Estimates, from a fitted model

# ML-estimated volume per atom [Å³]; ML-estimated room-temperature thermal conductivity [W/(m K)]; ML-estimated volume modulus [GPa]; ML-estimated Debye temperature Θ_D [kelvin]
CeZrH7: 9.2 4.38 70 448
KGd3F10: 13.9 2.29 78 337
Te4H6AsN2PF6 [Pa-3]: 15.7 0.93 16.3 179
K3SnC4Cl9: 26 0.71 10.8 161
Li2CdSnTe4: 32 1.86 27.8 169
HC4S2N2Br: 16.2 2.35 10.6 198
Na2MgGe: 25 2.10 30.0 313
Sn2SbS1.6Se0.4I3: 33 0.471 20.4 146
K2LuBH8: 12.9 1.85 23.5 301
BrO2F6: 14.6 1.33 9.3 177
K2Cd2Se3O12: 15.3 1.73 34.8 275
SrCoZn: 24 8.6 40.1 200
Rb4MnAs2O8: 17.8 1.40 43.2 267
CdHg(TeCN)4: 25 1.50 11.9 131
Sr3K6Ta2O11: 16.7 1.57 66 347
Rb2NaVO4 [Fddd]: 17.8 1.14 36.4 275